Machine-learning estimates, not calculations

NbRu(101) (P4/mmm)/IrGe<sub>4</sub>(10-11) (P3<sub>1</sub>21) interface by ML-r2SCAN+rVV10 → interface separation energy 3.38 J/m²
AgCoO<sub>2</sub>(10-10) (P6<sub>3</sub>/mmc)/ZnGa<sub>2</sub>Te<sub>4</sub>(100) (I-4) interface by ML-r2SCAN+rVV10 → interface separation energy 0.93 J/m²
MgTe<sub>2</sub>(110) (Pa-3)/MgAl<sub>2</sub>O<sub>4</sub>(110) (Fd-3m) interface by ML-r2SCAN+rVV10 → interface separation energy 0.92 J/m²
AlTi<sub>4</sub>N<sub>3</sub>(0001) (P6<sub>3</sub>/mmc)/BaSb<sub>2</sub>O<sub>6</sub>(10-11) (P-31m) interface by ML-r2SCAN+rVV10 (remark: this method failed a lab check: work of separation) → interface separation energy 5.31 J/m²
Sc-terminated ScB<sub>2</sub>(11−21) (aluminium diboride type) covered by Ce(111) by ML-r2SCAN+rVV10 (remark: this method has passed no lab check, and failed one on pairs that react) → work of interfacial separation per unit area 2.12 J/m²
Th<sub>3</sub>N<sub>4</sub>(0001) (R-3m)/AlInP<sub>2</sub>(100) (P-4m2) [zincblende (110)] interface by ML-r2SCAN+rVV10 → interface separation energy 1.68 J/m²
Pnma SrCO3(001) on C2/m Sb2AsS2(20-1) by ML-r2SCAN+rVV10 → interface separation energy 0.35 J/m²
Ca-terminated CaSnO<sub>3</sub>(010) (orthorhombic perovskite type) covered by Sc(0001) by ML-r2SCAN+rVV10 (remark: this method failed a lab check: a work of adhesion's change between two substrates) → work of interfacial separation per unit area 1.9 J/m²